{"compound": "tetragonal MgScGaS₄", "space_group": "I4̄", "method": "ML-r2SCAN, quasi-harmonic to first order", "direction-averaged linear expansion coefficient α_L(300 K) computed with the r2SCAN functional [10⁻⁶/K]": 4.8}
{"compound": "C13H11Cl2N3O3", "space_group": "P21", "method": "ML-r2SCAN+rVV10", "B_0 [GPa]": 13.3}
{"compound": "rhombohedral Ti₅Al₂C₃(0001) on cubic KMgF₃(100)", "method": "ML-r2SCAN+rVV10", "remark": "this method failed a lab check", "work of separation [J/m²]": 0.88}
{"compound": "Rh(111)/rock salt-type HfN(110) interface", "method": "ML-r2SCAN+rVV10", "remark": "this method failed a lab check", "work of separation [J/m²]": 4.51}